Estimates for ideal, clean interfaces

- hexagonal MnSb (10-10)/tetragonal Nb5Si3 (110) interface: ML-estimated r²SCAN+rVV10 work of separation per unit area 2.56 J/m²